Machine-learning estimates, not calculations

We ran ML-estimated r²SCAN on Ru$_{i}$ migration in diamond-cubic germanium (Fd$\bar{3}$m) (q = +2) and found that its migration barrier is 0.87 eV.
We ran estimated HSE06 on Ge$_{i}$ migration in θ-aluminum oxide (C2/m) (q = +2) and found that its migration barrier is 0.93 eV.
We ran ML-predicted r²SCAN on Ti$_{i}$ migration in tetragonal zirconium dioxide (P4$_2$/nmc) (q = +4) and found that its migration barrier is 2.15 eV.
When Cr$_{i}$ migration in monoclinic hafnia (P2$_1$/c) (q = +1) is calculated with ML-estimated r²SCAN, the migration barrier is 2.77 eV.
When S migration by the interstitial mechanism in GeO2 (P42/mnm) (rutile, charge +2) is calculated with estimated HSE06, the migration barrier is 1.64 eV.
We ran surrogate r²SCAN on Si$_{i}$ migration in rhombohedral LAO (R$\bar{3}$c) (q = +4) and found that its migration barrier is 2.58 eV.
We ran estimated HSE06 on Ni$_{i}$ migration in zircon-type hafnium silicate (I4$_1$/amd) (q = +1) and found that its migration barrier is 0.46 eV.
When Be$_{i}$ migration in zinc-blende cadmium telluride (F$\bar{4}$3m) (q = 0) is calculated with ML-HSE06, the migration barrier is 0.67 eV.
When Au$_{i}$ migration in zinc-blende boron arsenide (F$\bar{4}$3m) (q = +1) is calculated with surrogate r²SCAN, the migration barrier is 1.17 eV.
We ran surrogate r²SCAN on S$_{i}$ migration in orthorhombic yttrium fluoride (Pnma) (q = -2) and found that its migration barrier is 1.05 eV.
When diffusion of the Re$_{Si}$-V$_{Si}$ complex in C54 titanium disilicide (Fddd) is calculated with ML-predicted r²SCAN, the migration barrier is 2.06 eV.
When F migration by the interstitial mechanism in SiO2 (P3221) (α-quartz, charge +1) is calculated with ML-predicted HSE06, the migration barrier is 1.55 eV.
We ran estimated HSE06 on Sc$_{i}$ migration in 4H-silicon carbide (P6$_3$mc) (q = +3) and found that its migration barrier is 2.33 eV.
We ran ML-predicted r²SCAN on As$_{i}$ migration in bixbyite yttria (Ia$\bar{3}$) (q = +1) and found that its migration barrier is 1.06 eV.
When vanadium migration by the interstitial mechanism in AlAs (F-43m) (zinc-blende, charge +1) is calculated with ML-estimated HSE06, the migration barrier is 1.13 eV.
We ran surrogate r²SCAN on Ru$_{i}$ migration in zinc-blende gallium phosphide (F$\bar{4}$3m) (q = 0) and found that its migration barrier is 0.92 eV.
When Ag migration by the vacancy mechanism in TaC (Fm-3m) (rock-salt, on C's site, paired with a vacancy of C) is calculated with estimated r²SCAN, the migration barrier is 4.49 eV.
When B migration by the interstitial mechanism in C (Fd-3m) (diamond-cubic, charge 0) is calculated with surrogate r²SCAN, the migration barrier is 1.47 eV.
When diffusion of the Br$_{Se}$-V$_{Se}$ complex in zinc-blende ZnSe (F$\bar{4}$3m) (q = +1) is calculated with ML-predicted r²SCAN, the migration barrier is 2.23 eV.
When N$_{i}$ migration in rock-salt magnesium oxide (Fm$\bar{3}$m) (q = +3) is calculated with ML-predicted r²SCAN, the migration barrier is 1.36 eV.
We ran estimated r²SCAN on H$_{i}$ migration in bixbyite indium(III) oxide (Ia$\bar{3}$) (q = -1) and found that its migration barrier is 1.43 eV.
When diffusion of the Ga$_{N}$-V$_{N}$ complex in β-silicon nitride (P6$_3$/m) (q = +1) is calculated with ML-estimated r²SCAN, the migration barrier is 4.43 eV.
When Sb$_{i}$ migration in zinc-blende ZnTe (F$\bar{4}$3m) (q = +3) is calculated with ML-r²SCAN, the migration barrier is 1.16 eV.
We ran surrogate r²SCAN on B$_{i}$ migration in β-gallium(III) oxide (C2/m) (q = -1) and found that its migration barrier is 1.7 eV.